Estimated by a model fitted to DFT

ML-predicted r2SCAN+rVV10 predicts that rhombohedral Ba3Nb2O8 (0001)/wurtz-stannite Cu2CdSiS4 (110) has a work of separation of 0.62 J/m².
ML-predicted r2SCAN+rVV10 gives cubic RbCl (100)/cubic CdF2 (111) a work of separation of 0.34 J/m².
ML-predicted r2SCAN+rVV10 gives xenotime TbPO4 (110)/trigonal MgAl2C2 (0001) a work of separation of 1.3 J/m².
ML-predicted r2SCAN+rVV10 gives hexagonal Nb3Se4 (11-20)/hexagonal Zr3Al3C5 (0001) a work of separation of 1.28 J/m².
ML-predicted r2SCAN+rVV10 gives F-43m BeS(110) on F-43m AlSb(110) a work of separation of 0.24 J/m².
ML-predicted r2SCAN+rVV10 predicts that a film of La (001) on HfSi2 (111) (remark: this method has passed no lab check, and failed one on pairs that react) has a work of separation of 2.91 J/m².
ML-predicted r2SCAN+rVV10 predicts that hexagonal Hf (10-10)/rhombohedral PtTe (0001) has a work of separation of 2.26 J/m².
ML-predicted r2SCAN+rVV10 predicts that fcc Co (111)/trigonal CaZn2As2 (0001) (remark: this method failed a lab check: work of separation) has a work of separation of 1.85 J/m².